Estimates from a network trained on simulations for materials that may not exist:

## Co(H2AsO2)F·H2O in Pbca
ML-HSE results
estimated VBM–CBM gap: 4.79 eV

## Na2 Ni5 O10 (10-1) in C2/m
ML-r²SCAN results
ionisation energy: 5.23 eV

## Ba5 La4 O16 Sr5 in I422
ML-r²SCAN results
remark: without LO-TO splitting
highest phonon wavenumber at q = 0 (without LO–TO splitting): 526 1/cm

## non-crystalline 48Al2O3·29Bi2O3·23Ta2O5
ML-r2SCAN with HSE06's shift results
remark: a learned potential made the glass; this method failed a lab check
estimated Tauc optical gap: 4.17 eV

## non-crystalline 90GeO2·10SrO
ML-r²SCAN results
remark: a learned potential made the glass
per-atom formation energy: -2.20 eV per atom

## a-Ga0.7Hf0.3O1.41N0.16/GaN heterojunction
ML-r2SCAN with hybrid band edges results
remark: a learned potential made the glass; this method failed a lab check
conduction band offset (CBO, Ga0.7Hf0.3O1.41N0.16 minus GaN): 0.86 eV

## C17H16O4 (12-2) in P1
ML-r²SCAN results
ionisation energy: 5.45 eV

## amorphous Si39Al31Ba30 oxide
ML-r2SCAN+rVV10 results
remark: a learned potential made the glass
dens.: 3.62 g/cm3